Approximate values from a learned model for real and hypothetical materials (not first-principles results):

Calculations on a GaAs₀.₇₅Sb₀.₂₅/In₀.₄₃₇₅Al₀.₅₆₂₅As₀.₇₅Sb₀.₂₅ heterostructure, coherently strained to (110)-oriented GaSb with ML-HSE06+SOC (remark: this method failed a lab check) yield a VBO (GaAs₀.₇₅Sb₀.₂₅ relative to In₀.₄₃₇₅Al₀.₅₆₂₅As₀.₇₅Sb₀.₂₅) of 0.37 eV.
With ML-r2SCAN+rVV10, we obtain for a (10-11)-oriented Ti₄Te₅ surface (No. 194) an E_surf of 0.74 J m-2.
Calculations on an interstitial H atom in TiPtSn (No. 216) with an ML model of the study of a defect (r2SCAN, against HSE06's band edges) (remark: further charges may be stable) yield a defect formation energy E_f (E_F at midgap, most favorable chemical potentials) of 1.62 eV.
Calculations on the (01-12) surface of V2SiTe2 (P-3m1) with ML-DFT (r2SCAN) yield an electron work function of 4.73 eV.
With ML-DFT (r2SCAN), we obtain for ordered CsCdGa₀.₅Al₀.₅Te₃ (No. 15) (temperature: 300) a direction-averaged phonon thermal conductivity of the isotopically pure crystal at 300 K from the Boltzmann transport equation with r2SCAN of 0.267 W/(m K).
Calculations on the Y₀.₈Tb₀.₂O₁.₅/gallium nitride heterojunction with ML-r2SCAN with hybrid band edges (remark: a learned potential made the glass; this method failed a lab check; 4f levels left out) yield a conduction band discontinuity (Y₀.₈Tb₀.₂O₁.₅ relative to GaN) of 1.31 eV.
Calculations on Ba3Fe10Ni3O21 (P-3m1) with ML-hybrid DFT (HSE06) yield an estimated VBM–CBM gap of 2.70 eV.
With ML-DFT (r2SCAN), we obtain for AcAlSeO₆ (No. 149) a m_h* of 3.8 m0.